Q: What does ML-r2SCAN+rVV10 with HSE06 band edges give for Pbcn Mo2C(010) on Fd-3m ZnRh2O4(100) (remark: this method failed a lab check)?
A: The electron Schottky barrier is 1.54 eV.

Task: estimate the ML-r2SCAN+rVV10 with HSE06 band edges result for a film of TiAlN₂(001) [P4/mmm] [rock salt (100)] on LiTa₃O₈(010) [C2/c] (remark: this method failed a lab check).
Answer: electron Schottky barrier 0.41 eV

Task: estimate the ML-r2SCAN+rVV10 with HSE06 band edges result for a film of PaAs₂(001) [P4/nmm] on CuI(100) [F4̄3m] (remark: this method failed a lab check).
Answer: electron Schottky barrier 2.00 eV

Q: What does ML-r2SCAN+rVV10 with HSE06 band edges give for I4/mcm Ta5Si3(110) on F-43m AlSb(110) (remark: this method failed a lab check)?
A: The electron Schottky barrier is 0.96 eV.

Q: What does ML-r2SCAN+rVV10 with HSE06 band edges give for a film of Ti₃AlN(111) [Pm3̄m] on KNbO₃(100) [Amm2] (remark: this method failed a lab check)?
A: The electron Schottky barrier is 0.02 eV.

Task: estimate the ML-r2SCAN+rVV10 with HSE06 band edges result for P4/mmm FePt(100) on P63/mmc Zr2N2S(10-10) (remark: this method failed a lab check).
Answer: electron Schottky barrier 0.18 eV

Task: estimate the ML-r2SCAN+rVV10 with HSE06 band edges result for a film of Hf(0001) [P6₃/mmc] on CsAgO(110) [I4/m], lattice match 2 (remark: this method failed a lab check).
Answer: electron Schottky barrier 0.61 eV

Q: What does ML-r2SCAN+rVV10 with HSE06 band edges give for a film of Ta₅Ge₃(211) [I4/mcm] on InSb(110) [F4̄3m] (remark: this method failed a lab check)?
A: The electron Schottky barrier is -0.20 eV.

Task: estimate the ML-r2SCAN+rVV10 with HSE06 band edges result for a film of SrRuO₃(010) [Pnma] on PbClF(001) [P4/nmm] (remark: this method failed a lab check).
Answer: electron Schottky barrier 0.54 eV

Task: estimate the ML-r2SCAN+rVV10 with HSE06 band edges result for a film of Ti₃AlC₂(0001) [P6₃/mmc] on HgCdTe₂(001) [P4̄m2] [zincblende (100)] (remark: this method failed a lab check).
Answer: electron Schottky barrier -0.42 eV

Q: What does ML-r2SCAN+rVV10 with HSE06 band edges give for a film of WSi₂(101) [I4/mmm] on Gd₂O₃(110) [Ia3̄] (remark: this method failed a lab check; 4f levels left out)?
A: The electron Schottky barrier is 1.74 eV.

Q: What does ML-r2SCAN+rVV10 with HSE06 band edges give for a film of FeCo(110) [Pm3̄m] on Sr₃GeO(010) [Pnma] (remark: this method failed a lab check)?
A: The electron Schottky barrier is 0.98 eV.

Q: What does ML-r2SCAN+rVV10 with HSE06 band edges give for a film of Mo₃Te₄(011̄2) [R3̄] on InSe(0001) [P6̄m2] (remark: this method failed a lab check)?
A: The electron Schottky barrier is 0.34 eV.

Q: What does ML-r2SCAN+rVV10 with HSE06 band edges give for a film of Hf(0001) [P6₃/mmc] on CuAlSe₂(101) [I4̄2d] (remark: this method failed a lab check)?
A: The electron Schottky barrier is 0.84 eV.

Q: What does ML-r2SCAN+rVV10 with HSE06 band edges give for a film of LuRh₂(110) [Fd3̄m] on CuBSe₂(110) [I4̄2d] (remark: this method failed a lab check)?
A: The electron Schottky barrier is 1.50 eV.

Q: What does ML-r2SCAN+rVV10 with HSE06 band edges give for a film of C(0001) [P6₃/mmc] on TeO₂(101) [P4₁2₁2] (remark: this method failed a lab check)?
A: The electron Schottky barrier is 1.60 eV.

Q: What does ML-r2SCAN+rVV10 with HSE06 band edges give for a film of CuSe₂(001) [Pnnm] on NaMgAs(001) [P4/nmm] (remark: this method failed a lab check)?
A: The electron Schottky barrier is 1.65 eV.

Q: What does ML-r2SCAN+rVV10 with HSE06 band edges give for Fm-3m Au(110) on I-4 InPS4(100) (remark: this method failed a lab check)?
A: The electron Schottky barrier is 1.77 eV.

Task: estimate the ML-r2SCAN+rVV10 with HSE06 band edges result for a film of LaZn₅(101̄0) [P6/mmm] on ZnSb(010) [Pbca] (remark: this method failed a lab check).
Answer: electron Schottky barrier 0.49 eV

Q: What does ML-r2SCAN+rVV10 with HSE06 band edges give for a film of NdTe(100) [Fm3̄m] on Bi₂Te₂Se(0001) [R3̄m] (remark: this method failed a lab check; 4f levels left out)?
A: The electron Schottky barrier is -0.98 eV.

Q: What does ML-r2SCAN+rVV10 with HSE06 band edges give for a film of TiC(100) [Fm3̄m] on La₂Zr₂O₇(110) [Fd3̄m] (remark: this method failed a lab check)?
A: The electron Schottky barrier is 2.37 eV.

Q: What does ML-r2SCAN+rVV10 with HSE06 band edges give for a film of LaMg₃(100) [Fm3̄m] on RbAgO(101) [I4/mmm] (remark: this method failed a lab check)?
A: The electron Schottky barrier is 0.15 eV.

Q: What does ML-r2SCAN+rVV10 with HSE06 band edges give for a film of Mo₂C(101) [Pbcn] on GeTe(112̄0) [R3m] (remark: this method failed a lab check)?
A: The electron Schottky barrier is 0.58 eV.

Task: estimate the ML-r2SCAN+rVV10 with HSE06 band edges result for a film of Au(111) [Fm3̄m] on CaSO₄(010) [Cmcm] (remark: this method failed a lab check).
Answer: electron Schottky barrier 4.55 eV

Q: What does ML-r2SCAN+rVV10 with HSE06 band edges give for a film of ZrB₁₂(111) [Fm3̄m] on Ge(111) [Fd3̄m] (remark: this method failed a lab check)?
A: The electron Schottky barrier is 0.66 eV.

Q: What does ML-r2SCAN+rVV10 with HSE06 band edges give for P63/mmc Ti2AlN(0001) on Cmc21 SrBi2Ta2O9(100) (remark: this method failed a lab check)?
A: The electron Schottky barrier is 0.92 eV.

Task: estimate the ML-r2SCAN+rVV10 with HSE06 band edges result for I4/mmm WSi2(001) on Pnma CaZrO3(100) (remark: this method failed a lab check).
Answer: electron Schottky barrier 1.27 eV

Task: estimate the ML-r2SCAN+rVV10 with HSE06 band edges result for P21/m TaSe3(10-1) on P-3m1 HfS2(0001) (remark: this method failed a lab check).
Answer: electron Schottky barrier 0.40 eV

Task: estimate the ML-r2SCAN+rVV10 with HSE06 band edges result for a film of Bi₂Ir₂O₇(110) [Fd3̄m] on HfS₃(001) [P2₁/m] (remark: this method failed a lab check).
Answer: electron Schottky barrier 0.19 eV

Q: What does ML-r2SCAN+rVV10 with HSE06 band edges give for a film of TaAs(001) [I4₁md] on SrAgP(101̄0) [P6₃/mmc] (remark: this method failed a lab check)?
A: The electron Schottky barrier is 0.91 eV.

Q: What does ML-r2SCAN+rVV10 with HSE06 band edges give for a film of HoRh(110) [Pm3̄m] on YCuS₂(100) [Pnma] (remark: this method failed a lab check; 4f levels left out)?
A: The electron Schottky barrier is 0.59 eV.

Q: What does ML-r2SCAN+rVV10 with HSE06 band edges give for Pm-3m YZn(111) on I41/amd Mg2NF(100) (remark: this method failed a lab check)?
A: The electron Schottky barrier is 1.06 eV.